Estimates, from a fitted model

# ML-estimated linear thermal expansivity [10⁻⁶/K]; ML-estimated volume per atom [Å³]; ML-estimated shear modulus [GPa]; ML-estimated bulk modulus K [gigapascals]
CTe$_{0.02}$O$_{1.98}$ (#61) 30 14.5 4.22 7.4
ZnS0.54O0.46 6.8 15.9 37.0 101
YBe$_{13}$ 9 9.5 124 115
K$_{2}$ZnMo$_{2}$O$_{8}$ 24 17.3 14.8 29.0
Ga$_{4}$Sn$_{3}$S$_{12}$ 10 24 16.7 26.0
BaSr$_{4}$Cu$_{2}$O$_{4}$ 17 21 26.9 56
SiCuO$_{4}$ 11 12.6 28.4 39.3
Zn0.1Ca0.9S 14 23 38.7 63